Rough figures, taken from calculations and perturbed at random

Q: What does approximate HSE06 give for a vacancy on the Si sublattice as a nearest neighbour of Ti occupying one Hf site in HfSiO4 [I41/amd] (remark: Ti_Hf–v_Si can rearrange into a lower defect; v_Si can rearrange into a lower defect)?
A: The energy released by the reaction Ti_Hf(0) + v_Si(-3) → Ti_Hf–v_Si(-3) is 1.26 eV.

Task: estimate the approximate HSE06 result for a F_O substitution paired with substitutional Ti on the Hf sublattice in monoclinic HfO2.
Answer: equilibrium binding energy at the conduction band's bottom 0.84 eV

Task: estimate the approximate r2SCAN result for Zr_B with a neighbouring V_B [-2] in BAs [F-43m] (zinc-blende).
Answer: hopping barrier for long-range diffusion (in all three dimensions) 2.81 eV

Task: estimate the approximate HSE06 result for the V_Mo defect immediately neighbouring a single Ti atom replacing Mo in molybdenite (MoS2) [P63/mmc].
Answer: binding energy for E_F pinned at the valence band's top 0.73 eV

Task: estimate the approximate HSE06 result for the nearest-neighbour configuration of the Sn-on-In substitution and a single F interstitial in crystalline InGaZnO4, with Ga and Zn ordered in rows (remark: Sn_In–F_i(+2) can rearrange into a lower defect; Sn_In–F_i(+1) is lower with its parts further apart; the host may rearrange around Sn_In–F_i(+1); Sn_In–F_i can rearrange into a lower defect).
Answer: distance of the +2/+1 level below the conduction band 2.96 eV

Task: estimate the approximate HSE06 result for a Ti_Ga substitution beside S on the O site in β-Ga2O3.
Answer: binding energy associated with S_O(+2) + Ti_Ga(+1) → S_O–Ti_Ga(+3) -0.8 eV

Q: What does approximate HSE06 give for a single La atom replacing Zr in the first coordination shell of the Ta_Zr substitutional defect in monoclinic ZrO2 (remark: the host may rearrange around La_Zr–Ta_Zr(+2); the host may rearrange around La_Zr(+1))?
A: The binding energy (positive if they attract) (La_Zr(+1) + Ta_Zr(+1) → La_Zr–Ta_Zr(+2)) is -0.04 eV.

Q: What does approximate HSE06 give for B on Si's site next to C on Si's site in 3C-SiC?
A: The binding energy of the complex formed via B_Si(+1) + C_Si(0) → B_Si–C_Si(+1) is 0.38 eV.

Task: estimate the approximate HSE06 result for Sb_As–V_As pair with charge -1 in zinc-blende AlAs.
Answer: diffusion barrier (in all three dimensions) 3.24 eV

Q: What does approximate HSE06 give for a gold atom occupying a silicon site next to a manganese atom at an interstitial site in silicon?
A: The neutral-state association energy is 2.06 eV.

Task: estimate the approximate HSE06 result for the Si-on-C substitution and the C_i defect side by side in C [Fd-3m].
Answer: reaction energy gain for Si_C(0) + C_i(+1) → Si_C–C_i(+1) 0.77 eV

Task: estimate the approximate HSE06 result for the P_Si-Y_Zr complex in ZrSiO4 [I41/amd].
Answer: binding energy of the pair in charge state +1 -0.04 eV

Q: What does approximate r2SCAN give for interstitial Li in the +1 charge state in GaAs (zinc-blende)?
A: The migration enthalpy (in all three dimensions) is 0.89 eV.

Q: What does approximate HSE06 give for Sn on the Ga sublattice and substitutional P on the N site on neighbouring sites in hexagonal GaN?
A: The binding energy with the Fermi level at the conduction band's bottom is 0.11 eV.

Task: estimate the approximate HSE06 result for a complex of the La monovacancy and the Al-on-La substitution at nearest-neighbour separation in hexagonal La2O3 (remark: the host may rearrange around Al_La–v_La(0); Al_La–v_La can rearrange into a lower defect; the host may rearrange around v_La(0)).
Answer: pair binding energy at total charge 0 0.54 eV

Task: estimate the approximate HSE06 result for the P_In substitutional defect in the first coordination shell of one C atom in place of a host P atom in ZB InP.
Answer: binding energy associated with C_P(-1) + P_In(+2) → C_P–P_In(+1) 0.83 eV

Q: What does approximate HSE06 give for the Be_B-Be_B pair in h-BN [P63/mmc]?
A: The complex binding energy, Be_B(0) + Be_B(0) → Be_B–Be_B(0) is 0.12 eV.

Q: What does approximate HSE06 give for the nearest-neighbour configuration of the Sn_Si substitutional defect and the K_i defect in α-quartz SiO2 (remark: the host may rearrange around Sn_Si–K_i(-1); the host may rearrange around K_i(-1))?
A: The complex binding energy with E_F at the conduction band's bottom is 3.14 eV.

Task: estimate the approximate HSE06 result for beryllium substituting for aluminum paired with a Li_Al substitution in wurtzite AlN [P63mc].
Answer: +1/0 thermodynamic level (from VBM) 0.36 eV

Task: estimate the approximate HSE06 result for an interstitial H atom directly beside the H interstitial in β-Si3N4 [P63/m].
Answer: binding energy (positive if they attract) (H_i(-1) + H_i(+1) → H_i–H_i(0)) 3.37 eV

Q: What does approximate r2SCAN give for Mo-site Ni with an adjacent Mo vacancy in Mo [Im-3m] (bcc)?
A: The diffusion barrier (in all three dimensions) is 1.06 eV.

Q: What does approximate HSE06 give for substitutional Ag on the Zn site adjacent to one Li atom in place of a host Zn atom in wurtzite ZnO [P63mc] (remark: Li_Zn probably holds its hole too weakly here)?
A: The charge-conserving binding energy for Ag_Zn(0) + Li_Zn(-1) → Ag_Zn–Li_Zn(-1) is 0.16 eV.

Q: What does approximate HSE06 give for C on the O site paired with La replacing a Zr atom in Hf0.5Zr0.5O2 in hafnia's polar orthorhombic form, with Hf and Zr in alternate (001) planes?
A: The binding energy (positive if they attract) (C_O(+1) + La_Zr(-1) → C_O–La_Zr(0)) is 0.35 eV.

Task: estimate the approximate HSE06 result for substitutional La on the Al sublattice beside F replacing an O atom in alpha-Al2O3 [R-3c] (remark: some electrons of F_O–La_Al(-2) may be the host's own).
Answer: complex binding energy, F_O(-1) + La_Al(0) + e⁻ → F_O–La_Al(-2) 2.1 eV